# Output of a DFT surrogate for possibly hypothetical materials (not simulated directly)

Calculations on MoH2Sb2O8 in P21/c with ML-r2SCAN+rVV10 yield a compression modulus of 60 GPa. With ML-r2SCAN+rVV10 with HSE06 band edges, we obtain for S on Te's site in Ag3NbTe2S2 in Cmm2 (in the growth that favours it most) (remark: further charges may be stable) a defect formation enthalpy with the Fermi energy at midgap of 0.15 eV. With ML-r2SCAN with hybrid band edges, we obtain for amorphous Ti0.6Pr0.4O1.8 on GaN (remark: a learned potential made the glass; this method failed a lab check; 4f levels left out) a conduction band discontinuity ΔEc (positive if higher in the insulator) of 1.13 eV. With ML-DFT (r2SCAN), we obtain for amorphous Al41Si39Sr20 oxynitride with 5% N (remark: a learned potential made the glass) a formation energy of -3.01 eV per atom.